# Surrogate-model predictions for possibly hypothetical materials

We ran ML-r2SCAN on non-crystalline Ta$_{0.53}$Ti$_{0.34}$Si$_{0.13}$O$_{2.26}$ (remark: a learned potential made the glass) and found that its zero-frequency dielectric constant is 18.

We ran an ML model of the study of adsorption in HSE06 (starting from r²SCAN's structures) on the (110) facet of Co-struvite (NH$_{4}$CoPO$_{4}$·6H$_{2}$O) and found that its adsorption energy E$_{ads}$ of N at the HSE06 level is 3.0 eV.

When AcTlSe$_{2}$ (R-3m) is calculated with ML-r²SCAN+rVV10, the α$_{V}$/3 at 300 K is 15 10⁻⁶/K.

When a CaBe/a-Al$_{2}$O$_{3}$ stack is calculated with ML-r2SCAN (remark: a learned potential made the glass; this method failed a lab check), the effective work function (EWF) is 3.3 eV.

When CsCl-type NdZn(100) on a ScGaN$_{2}$(010) [Pmc2$_{1}$] [wurtzite (10-10)] substrate is calculated with ML-r²SCAN+rVV10 with HSE06 band edges (remark: this method failed a lab check; 4f levels left out), the n-type Schottky barrier is 1.4 eV.

We ran ML-r2SCAN on a dilute Ta impurity in fcc Ge and found that its ΔH$_{sol}$ (elemental solute reference) is 1.6 eV.

When Fe$_{2}$O (I4$_{1}$/amd) is calculated with ML-PBEsol, the bulk modulus B is 194 GPa.

When wolframite-structured ZnWO$_{4}$(010) covered by Pt(001) is calculated with ML-r²SCAN+rVV10 with HSE06 band edges, the n-type Schottky barrier is 1.2 eV.